Surrogate-model predictions

When PdSi (111) on top of α-W (100) is calculated with ML-predicted r²SCAN+rVV10, the work of separation W_sep is 5 J m-2.
We ran ML-predicted r²SCAN+rVV10 on Pm-3m CoGa(110) on Pm-3m TbHg(110) and found that its work of separation W_sep is 2.5 J m-2.
When ZrSi (010) on top of ZrNi3 (10-11) is calculated with ML-predicted r²SCAN+rVV10, the work of separation W_sep is 4.7 J m-2.
When V3Sb (110) on top of TlErS2 (0001) is calculated with ML-predicted r²SCAN+rVV10 (remark: this method failed a lab check: work of separation), the work of separation W_sep is 1.9 J m-2.
We ran ML-predicted r²SCAN+rVV10 on the interface between Au (111) and LiF (110) (rock salt type) (remark: this method failed a lab check: a work of adhesion's change between two substrates) and found that its work of separation W_sep is 0.4 J m-2.
We ran ML-predicted r²SCAN+rVV10 on Dy (10-11) on top of CoGa3 (001) and found that its work of separation W_sep is 3 J m-2.
We ran ML-predicted r²SCAN+rVV10 on W2C (010) on top of Cu (111) and found that its work of separation W_sep is 4 J m-2.
We ran ML-predicted r²SCAN+rVV10 on LiGa (111) on top of cubic CuI (111)B (remark: this method failed a lab check: work of separation) and found that its work of separation W_sep is 0.8 J m-2.